Learned estimates of DFT results (not calculations)

At the ML-r²SCAN level, La4CoNi3 (P31m) shows a plasma energy ħω_p of 2.50 eV.